ML-GW (G0W0@r2SCAN) predicts that Ga(OH)3 in R-3 has a predicted band-gap energy of 7.38 eV.

ML-DFT-HSE06 predicts that Cs2TiSeS2 in No. 63 has a predicted band-gap energy of 2.10 eV.

ML-DFT-HSE06 gives Mg2Pb(OH)6 in No. 14 a predicted band-gap energy of 4.84 eV.

ML-DFT-HSE06 predicts that Bi3GaO6 in No. 36 has a predicted band-gap energy of 3.62 eV.

ML-DFT-HSE06 gives Al4TaNb3O16 in Pm a predicted band-gap energy of 4.43 eV.

ML-HSE06 with spin-orbit coupling predicts that Sb4Te5S in No. 8 has a predicted band-gap energy of 0.19 eV.

ML-DFT-HSE06 gives ErGaO3 in Pnma (remark: 4f levels left out) a predicted band-gap energy of 5.93 eV.

ML-DFT-HSE06 predicts that Ba2GeP2 in P21/c has a predicted band-gap energy of 0.96 eV.

ML-DFT-HSE06 gives Zn3MoO6 in I-42m a predicted band-gap energy of 3.61 eV.

ML-DFT-HSE06 gives Sr2CaF6 in No. 2 a predicted band-gap energy of 9.13 eV.

ML-DD-r2SCANH with spin-orbit coupling predicts that V3Si8TcN16 in No. 2 has a predicted band-gap energy of 2.03 eV.

ML-GW (G0W0@r2SCAN) gives CaCrSi2O6 in No. 15 a predicted band-gap energy of 3.71 eV.

ML-DFT-HSE06 gives Ag3Ta2I18 in No. 14 a predicted band-gap energy of 0.13 eV.

ML-DFT-HSE06 predicts that Ca2CdMoO6 in C2/m has a predicted band-gap energy of 3.48 eV.

ML-DFT-HSE06 gives Ba6Sr4Ag5W5O30 in No. 129 a predicted band-gap energy of 0.00 eV.

ML-DFT-HSE06 gives Fe2HfO5 in No. 63 a predicted band-gap energy of 3.83 eV.